Estimated by a model fitted to DFT

Q: What does ML-predicted HSE06 give for a complex of Zn substituting for Si and an extra, interstitial O atom in beta-Si3N4?
A: The binding energy of the pair in charge state +1 is 0.99 eV.

Task: estimate the surrogate r2SCAN result for H atom at an interstitial site, q = -1 in zinc-blende InP.
Answer: rate-limiting migration barrier 1.1 eV

Q: What does estimated HSE06 give for the C interstitial in the first coordination shell of C at a site normally held by In in bixbyite In2O3?
A: The pair binding energy for a Fermi level at mid-gap is 1.78 eV.

Q: What does ML-predicted HSE06 give for a nearest-neighbor pair of Ti on the B site and a N atom occupying an As site in zinc-blende BAs?
A: The binding energy (positive if they attract) (N_As(0) + Ti_B(0) → N_As–Ti_B(0)) is 1.26 eV.

Q: What does estimated HSE06 give for the nearest-neighbour configuration of one Li atom in an interstitial position and F substituting for O in wurtzite BeO?
A: The energy lowering upon pairing, F_O(-1) + Li_i(+1) → F_O–Li_i(0) is 2 eV.

Task: estimate the ML-estimated HSE06 result for N on O's site next to a vacancy of Si in sinoite (Si2N2O).
Answer: binding energy (positive if they attract) (N_O(-1) + v_Si(-1) → N_O–v_Si(-2)) 1.31 eV

Task: estimate the ML-estimated HSE06 result for the Lu-on-Si substitution paired with the Al_Hf substitutional defect at nearest-neighbour distance in HfSiO4 (I41/amd).
Answer: binding energy (attraction positive) for Al_Hf(-1) + Lu_Si(0) → Al_Hf–Lu_Si(-1) 1.07 eV

Task: estimate the ML-predicted HSE06 result for the Sb interstitial [+3] in AlAs (F-43m) (zinc-blende).
Answer: migration enthalpy 1.65 eV

Task: estimate the estimated HSE06 result for the nearest-neighbour configuration of Ge on the Ga sublattice and one Cu atom in place of a host Ga atom in zinc-blende GaAs.
Answer: pair binding energy (Cu_Ga(-2) + Ge_Ga(+1) → Cu_Ga–Ge_Ga(-1)) 0.58 eV

Q: What does ML-predicted HSE06 give for the -2 state of I_Si–V_Si pair in SiC (P63mc) (4H)?
A: The energy barrier for diffusion (excluding formation) is 4.12 eV.

Q: What does estimated r2SCAN give for P(i)^-1 in TiO2 (P42/mnm) (rutile)?
A: The long-range migration barrier is 1.34 eV.

Q: What does estimated HSE06 give for Ni substituting for Al beside a C_O substitution in theta-Al2O3?
A: The energy gain upon C_O(0) + Ni_Al(-1) → C_O–Ni_Al(-1) is 0.75 eV.

Task: estimate the ML-HSE06 result for Ag on the Ge site next to W replacing a Ge atom in diamond-cubic Ge (Fd-3m).
Answer: pair binding energy for a Fermi level at the valence band's top 1.08 eV

Q: What does ML-estimated HSE06 give for C at a B site next to substitutional P on the B sublattice in h-BN?
A: The pair binding energy (C_B(0) + P_B(0) → C_B–P_B(0)) is 0.52 eV.

Q: What does surrogate HSE06 give for Ca on Zr's site next to P on Zr's site in monoclinic ZrO2 (remark: shallow levels aren't counted)?
A: The transition level below conduction band (-1/-3) is 0.7 eV.

Task: estimate the estimated HSE06 result for a C interstitial beside Ni at a Ge site in rutile GeO2 (P42/mnm).
Answer: binding energy (positive if they attract) (Ni_Ge(0) + C_i(+2) → Ni_Ge–C_i(+2)) 3.6 eV